Surrogate-model predictions

Formula & Symmetry & System & Theory & Remark & Result \\
\hline
monoclinic HfO2 & P21/c & Se-Sr pair (Se_{O}–Sr_{Hf}) & ML-estimated HSE06 & - & binding energy E_b (positive if bound) for (Se_{O}–Sr_{Hf})^{2-} from Se_{O}^{0} + Sr_{Hf}^{2-} 0.48 eV \\
alpha-Al2O3 & R-3c & C on Al's site next to Li on Al's site & surrogate HSE06 & shallow levels aren't counted & E(2+/+) - E_VBM 0.48 eV \\